# Learned estimates of DFT results for known or invented materials (not simulated directly)

[ML-HSE] Sr2Sn (space group Pnma), Sn vacancy (remark: further charges may be stable): transition level above valence band (+1/0) = 0.55 eV
[ML-HSE] Bi3W4P3S8 (space group P3), Mg on the Bi site (remark: further charges may be stable): transition level above valence band (+1/0) = 0.17 eV
[ML-r2SCAN+rVV10 with HSE06 band edges] Ba2TiS4 (space group P21/m), Nb on the Ti site (remark: further charges may be stable): transition level above valence band (+1/0) = 2.53 eV
[ML-r2SCAN with HSE06 band edges] SrGeTeO6 (space group P-31c), V on Ge's site (remark: further charges may be stable): transition level above valence band (+1/0) = 2.52 eV
[ML-HSE] Na3GaP2 (space group Ibam), S on the P site (remark: further charges may be stable): transition level above valence band (+1/0) = 1.63 eV
[ML-HSE] Sr3SiO (space group Pnma), La on the Sr site (remark: further charges may be stable): transition level above valence band (+1/0) = 0.69 eV
[ML-HSE] Ba2ZnP2 (space group Cmc21), Zn self-interstitial (remark: further charges may be stable): transition level above valence band (+1/0) = 0.96 eV
[ML-r2SCAN with HSE06 band edges] MgSeO3 (space group Pnma), F on O's site (remark: further charges may be stable): transition level above valence band (+1/0) = 2.44 eV